# Surrogate-model predictions for materials that may not exist (not simulated directly)

rhombohedral Zr4BaSe8 (R-3m, no. 166) | ML-r²SCAN+rVV10 | Drude plasma energy ħΩ_p: 2.7 eV
orthorhombic CsPt6Te2 (Fmmm, no. 69) | ML-r2SCAN meta-GGA | Drude plasma energy ħΩ_p: 3.3 eV
monoclinic Li2Sb3Te (Pm, no. 6) | ML-r2SCAN meta-GGA | Drude plasma energy ħΩ_p: 4.4 eV
monoclinic Ta2NbW6 (C2/m, no. 12) | ML-r²SCAN+rVV10 | Drude plasma energy ħΩ_p: 6.3 eV
tetragonal Ca3Pd12Ti (P4/mmm, no. 123) | ML-r2SCAN meta-GGA | Drude plasma energy ħΩ_p: 3.5 eV
Y4FeRh2N5 (C2/m) | ML-r2SCAN meta-GGA | Drude plasma energy ħΩ_p: 2.4 eV
hexagonal TaNbS4 (P-6m2, no. 187) | ML-r²SCAN+rVV10 | Drude plasma energy ħΩ_p: 1.7 eV
rhombohedral Sc5Mg3N8 (R-3m, no. 166) | ML-r2SCAN meta-GGA | r2SCAN plasma frequency: 2.8 eV
Ba2Zn3Ga4Ge (P-4m2) | ML-r2SCAN meta-GGA | Drude plasma energy ħΩ_p: 4.2 eV
tetragonal ZrRu4P2 (P42/mnm, no. 136) | ML-r2SCAN meta-GGA | Drude plasma energy ħΩ_p: 3.3 eV
hexagonal Zr5Pb3As (P63/mcm, no. 193) | ML-r2SCAN meta-GGA | Drude plasma energy ħΩ_p: 2.4 eV
orthorhombic NiGeBPd7 (Pnc2, no. 30) | ML-r2SCAN meta-GGA | Drude plasma energy ħΩ_p: 3.2 eV